{"compound": "orthorhombic PtZr5Al2", "space_group": "Pbam", "system": "neutral Al vacancy (V_Al), at the Al-rich extreme", "method": "ML-DFT-r2SCAN", "formation energy [eV]": 3.0}